formula & space group & case & functional & remark & result \\
\hline
P-3m1 CaCd2P2(0001) on Pca21 ZrO2(100) & - & - & ML-r²SCAN+rVV10 with HSE06 band edges & - & valence band offset of CaCd$_2$P$_2$ with respect to ZrO$_2$ 4.0 eV \\
MgCdZn2Se4 & I-4 & - & ML-HSE & - & estimated energy gap 2.4 eV \\
AlPO$_4$ (0001) (P3$_1$21) grown on K$_2$Te (111) (Fm-3m) & - & - & ML-r²SCAN+rVV10 with HSE06 band edges & - & valence band offset of AlPO$_4$ with respect to K$_2$Te -3.7 eV \\
SnTeO$_4$ & C2/c, No. 15 & - & ML-r²SCAN & - & formation enthalpy -1.3 eV per atom \\
Co$_3$Cu$_2$Te$_{15}$O$_{35}$ & P2$_1$, No. 4 & - & ML-r²SCAN+U and PBEsol+U & - & high-frequency relative permittivity 5.3 \\
Co (0001)–1L-Sb$_2$Te$_3$ interface & - & - & ML-r²SCAN+rVV10 with HSE06 band edges & this method failed a lab check & E$_c$ − E$_F$ at the interface -0.4 eV \\
ZrBe$_8$Sn$_7$As$_{16}$ & I-4, No. 82 & (211) face & ML-r²SCAN & - & surface energy γ 0.9 J/m2 \\
Ca$_2$TiS$_4$ & Fd-3m, No. 227 & (100) face & ML-r²SCAN+rVV10 & - & surface energy γ 0.6 J/m2 \\